A fitted model's guesses for materials that may not exist (not simulated directly):

crystal; space group; method; max. atomic moment [μB]
Fe₈NiSr₄O₁₇; C2; ML-r2SCAN+U; 3.8